Calculated results with some random noise added

{"formula": "monoclinic HfO2", "sg": "P2_1/c, #14", "case": "Lu_Hf–N_O complex", "xc": "approximate HSE", "remark": "the host may rearrange around Lu_Hf–N_O(+3); the host may rearrange around Lu_Hf–N_O(+2)", "ε(+3/+2) − Ev [eV]": 1.02}
{"formula": "α-Al2O3", "case": "C_O–Ga_Al complex", "xc": "approximate HSE", "remark": "C_O–Ga_Al(+4) may not be converged", "ε(+4/+3) − Ev [eV]": 2.02}
{"formula": "monoclinic Ga2O3", "case": "Sn_Ga–Zr_Ga complex", "xc": "approximate HSE", "remark": "at or just beyond a band edge in HSE06", "ε(+2/0) − Ev [eV]": 4.21}
{"formula": "α-quartz SiO2", "sg": "P3_221, #154", "case": "Al_Si–Ga_Si complex", "xc": "approximate HSE", "remark": "the host may rearrange around Al_Si–Ga_Si(+1)", "Ec − ε(+1/0) [eV]": 7.42}
{"formula": "HfZrO4", "sg": "Pc", "case": "Al on Zr's site next to Ga on Hf's site, an ordered alloy", "xc": "approximate HSE", "remark": "the host may rearrange around Al_Zr–Ga_Hf(0)", "ε(0/-2) − Ev [eV]": 1.24}
{"formula": "wurtzite GaN", "case": "S_N–V_Ga complex", "xc": "approximate HSE", "remark": "S_N–v_Ga can rearrange into a lower defect", "ε(-1/-2) − Ev [eV]": 1.45}